Learned estimates of DFT results for possibly hypothetical materials

Ag2CaP4O12 (P4/nbm) by ML-HSE06 -> ε<sub>∞</sub> 2.78
P-6m2 TaN(10-11) on R-3m MgB9N(0001) by ML-r2SCAN+rVV10 with HSE06 band edges (remark: this method failed a lab check) -> Schottky barrier to the conduction band 0.88 eV
CuS (F-43m) by ML-QSGW -> predicted E<sub>gap</sub> 0.23 eV
Li4PaCuSe4S (P31m) by ML-r2SCAN -> formation energy per atom -1.35 eV per atom
Al1 Ti8 Zr3 (P3<sub>1</sub>12, No. 151) by ML-r2SCAN+rVV10 -> predicted E<sub>gap</sub> 0.00 eV
R-3m PtCoO2(01-12) on P-3m1 ZrS2(0001) by ML-r2SCAN+rVV10 (remark: this method failed a lab check) -> interfacial work of separation 0.67 J/m²
BeAs2 (I4122), (411) surface by ML-r2SCAN+rVV10 -> surface energy σ 0.73 J/m²
B4 Ca2 Pd22 Y3 Zn1 (I4mm, No. 107) by ML-r2SCAN -> bulk modulus B 147 GPa
Ba(OH)<sub>2</sub>·3H<sub>2</sub>O (Pnma, No. 62) by ML-r2SCAN+rVV10 -> bulk modulus B 38.8 GPa
tin (I4<sub>1</sub>/amd, No. 141), isolated Mn solute atom by ML-r2SCAN -> impurity solution energy relative to its pure element 0.54 eV
RuAl(110) on SrF2(111) (fluorite structure) by ML-r2SCAN+rVV10 with HSE06 band edges -> Schottky barrier to the conduction band 3.27 eV
Cr1 O8 Zr4 (P2<sub>1</sub>2<sub>1</sub>2, No. 18) by ML-HSE06 -> predicted E<sub>gap</sub> 0.90 eV